Estimated by a model fitted to DFT

Formula	Space group	Case	Method	Remark	Result
cubic gallium(III) phosphide	-	H interstitial paired with the Ni interstitial (H_i–Ni_i)	surrogate HSE06	shallow levels aren't counted	transition level above valence band (+1/-1) 1.22 eV
monoclinic gallia	-	Be atom occupying a Ga lattice site paired with a Ni atom occupying a Ga lattice site (Be_Ga–Ni_Ga)	surrogate HSE06	shallow levels aren't counted	transition level above valence band (+1/0) 0.91 eV
cubic scandium(III) oxide	Ia-3	B atom occupying a Sc lattice site paired with a Lu atom occupying a Sc lattice site (B_Sc–Lu_Sc)	surrogate HSE06	shallow levels aren't counted	transition level above valence band (+2/+1) 0.42 eV
HfZrO4	Pc	Mn on Zr's site next to Ti on Zr's site, an ordered alloy	surrogate HSE06	shallow levels aren't counted	transition level above valence band (-2/-3) 4.09 eV
4H-carborundum	-	Br atom occupying a Si lattice site paired with Si on the C site (Br_Si–Si_C)	ML-estimated HSE06	shallow levels aren't counted	transition level above valence band (+2/+1) 0.89 eV
hexagonal gallium(III) nitride	-	Ge atom occupying a Ga lattice site paired with a Ga interstitial (Ge_Ga–Ga_i)	ML-HSE06	shallow levels aren't counted	transition level above valence band (+2/0) 2.9 eV
cubic Y2O3	Ia-3	As on O's site next to interstitial vanadium (V, which isn't a vacancy)	ML-estimated HSE06	shallow levels aren't counted	transition level above valence band (+8/+6) 0.45 eV
molybdenite (molybdenum(IV) sulfide)	P6_3/mmc	Ti atom occupying a Mo lattice site paired with the Mn interstitial (Ti_Mo–Mn_i)	estimated HSE06	shallow levels aren't counted	transition level above valence band (+1/0) 0.06 eV
beta-trisilicon tetranitride	P6_3/m	Li atom occupying a Si lattice site paired with Si on the N site (Li_Si–Si_N)	surrogate HSE06	shallow levels aren't counted	transition level above valence band (+3/+2) 0.63 eV
theta-aluminium oxide	-	Ca atom occupying an Al lattice site paired with a Ta atom occupying an Al lattice site (Ca_Al–Ta_Al)	ML-estimated HSE06	shallow levels aren't counted	transition level above valence band (0/-1) 5.49 eV
cubic boron nitride	-	Si atom occupying a B lattice site paired with the Co interstitial (Si_B–Co_i)	ML-predicted HSE06	shallow levels aren't counted	transition level above valence band (+2/+1) 3.47 eV
monoclinic ZrO2	P21/c	B on Zr's site next to Ba on Zr's site	ML-estimated HSE06	shallow levels aren't counted	transition level above valence band (-1/-3) 2.25 eV